the RhAs/AlGaN₂(0001) metal-semiconductor junction was studied in ML-r2SCAN with HSE06 band edges (remark: this method failed a lab check), where its electron Schottky barrier equals 1.72 eV.